Rough figures, taken from calculations and perturbed at random

| compound | space group | system | theory | remark | result |
|---|---|---|---|---|---|
| corundum (Al2O3) | - | C–Cu defect pair (C_O–Cu_i) | approximate HSE | C_O–Cu_i(+5) can rearrange into a lower defect; C_O–Cu_i(+5) may not be converged; C_O–Cu_i(+4) may not be converged; the host may rearrange around C_O–Cu_i(+5); a level of C_O–Cu_i may be missing | transition level above valence band (+5/+4) 1.14 eV |
| ZnO | - | Mg–vacancy pair moving on the Zn sublattice, 2- charge state | approximate HSE | - | migration barrier (within the (0 0 1) plane) 1.27 eV |
| tetragonal SrTiO3 | I4/mcm | Sc–Sc defect pair (Sc_Ti–Sc_Ti) | approximate HSE | sensitive to the host's soft mode; the perfect host can distort, which the reference lacks | binding energy (positive if they attract) (between neutral defects) 0.13 eV |
| GaSb | - | Mg–vacancy pair moving on the Ga sublattice, 4- charge state | approximate r²SCAN | The guest and the vacancy have formal charges of one sign, so they may repel, and be kept together only by the definition; In r2SCAN a form with the empty site further from the guest, or the host further rearranged, lies up to 0.1 eV below the lowest compact form; The r2SCAN search in 128 sites also met a path whose top is at only about 1.6 eV | migration barrier (in all three dimensions) 1.56 eV |
| Si | - | Au–Mn defect pair (Au_Si–Mn_i) | approximate HSE | - | transition level above valence band (0/-1) 0.6 eV |
| α-SnO | P4/nmm | F on O's site next to a vacancy of O | approximate HSE | - | binding energy (positive if they attract) (F_O(+1) + v_O(0) → F_O–v_O(+1)) 0 eV |
| InP | F-43m | Ni migration by the interstitial mechanism, zinc-blende, charge 0 | approximate r²SCAN | - | migration barrier (in all three dimensions) 1.17 eV |
| beta-Ga2O3 | - | Zr–H defect pair (Zr_Ga–H_i) | approximate HSE | - | transition level above valence band (+2/0) 3.65 eV |
| BeO | P63mc | migration of the Mg interstitial, wurtzite, 2+ charge state | approximate r²SCAN | In r2SCAN a form with the displaced host atom further from the guest, or the host further rearranged, lies up to 0.2 eV below the lowest compact form | migration barrier (within the (0 0 1) plane) 0.8 eV |
| quartz-type GeO2 | - | Hf–vacancy defect pair (Hf_Ge–V_O) | approximate HSE | - | binding energy (positive if they attract) (Hf_Ge(0) + v_O(0) → Hf_Ge–v_O(0)) -0.31 eV |
| zinc-blende SiGe | - | P–H defect pair (P_Si–H_i), alloy with ordered site occupancy | approximate HSE | P_Si–H_i(+2) can rearrange into a lower defect | transition level above valence band (+2/0) 0.48 eV |
| HfZrO4 | Pc | La–La defect pair (La_Hf–La_Zr), alloy with ordered site occupancy | approximate HSE | - | binding energy (positive if they attract) (between neutral defects) 0.86 eV |
| HfSiO4 | I41/amd | migration of the Au interstitial, zircon-type, 1- charge state | approximate r²SCAN | - | migration barrier (along [0 0 1]) 0.36 eV |
| WSe2 | P63/mmc | migration of the Ru interstitial, bulk 2H, neutral charge state, unpaired electrons: 2 | approximate r²SCAN | - | migration barrier (within the (0 0 1) plane) 1.53 eV |
| bixbyite Y2O3 | - | N on the O site (N_O) | approximate HSE | - | transition level above valence band (+2/0) 2.17 eV |
| Si2N2O | Cmc21 | N–vacancy defect pair (N_O–V_O) | approximate HSE | - | binding energy (positive if they attract) (N_O(-1) + v_O(-1) → N_O–v_O(-2)) -0.6 eV |
| CdTe | - | migration of the vanadium interstitial, 2+ charge state, unpaired electrons: 3 | approximate r²SCAN | The search reached its limit of time before it had tried every likely hop, so a lower path is likelier than usual; By the program's test, r2SCAN's top is a crossing of two electronic states, and not a smooth saddle | migration barrier (in all three dimensions) 0.94 eV |
| zinc-blende ZnS | - | Ag–vacancy defect pair (Ag_Zn–V_Zn) | approximate HSE | Ag_Zn–v_Zn(+1) can rearrange into a lower defect; the host may rearrange around Ag_Zn–v_Zn(+1); the host may rearrange around Ag_Zn–v_Zn(0); Ag_Zn–v_Zn can rearrange into a lower defect | transition level above valence band (+1/0) -0.01 eV |
| Si3N4 | P63/m | migration of the Al interstitial, β-phase, 3+ charge state | approximate r²SCAN | - | migration barrier (along [0 0 1]) 0.41 eV |
| molybdenite (MoS2) | P63/mmc | vacancy–vacancy defect pair (V_Mo–V_Mo) | approximate HSE | v_Mo–v_Mo can rearrange into a lower defect | binding energy (positive if they attract) (Fermi level at the valence band's top) 2.87 eV |
| Ge | - | Bi–Bi defect pair (Bi_Ge–Bi_Ge) | approximate HSE | - | transition level below conduction band (+2/0) -0.07 eV |
| CaF2 | Fm-3m | O–H defect pair (O_F–H_i) | approximate HSE | - | binding energy (positive if they attract) (Fermi level at mid-gap) 2.82 eV |
| monoclinic HfO2 | - | In–Cu defect pair (In_Hf–Cu_i) | approximate HSE | the host may rearrange around In_Hf–Cu_i(-2) | binding energy (positive if they attract) (In_Hf(-1) + Cu_i(-1) → In_Hf–Cu_i(-2)) -0.26 eV |
| Y3Al5O12 | Ia-3d | migration of the Ga interstitial, garnet, 3+ charge state | approximate r²SCAN | - | migration barrier (in all three dimensions) 0.5 eV |